Estimates, from a fitted model

For each compound: ML-estimated bandgap [eV]; ML-estimated Young's modulus [GPa]; ML-estimated melting point T_m [kelvin]; ML-estimated static dielectric constant
Al2Rb2Se5: 2.56 21.8 930 7.7
As2Cs3S8Sm: 2.35 21.9 990 9.7
AsRbS2 (No. 61): 2.40 19.5 700 10.5
InC0.08N0.92: 0.97 149 1500 14.3
BTbTe3: 0.90 42.7 1200 14.6
Cu0.399Ag0.021Bi2Se3: 0.63 44.2 940 53
Au3Bi3I20Mn: 1.46 17.2 580 8.8
As0.92LaSSe0.08 (No. 62): 1.04 103 1900 20.9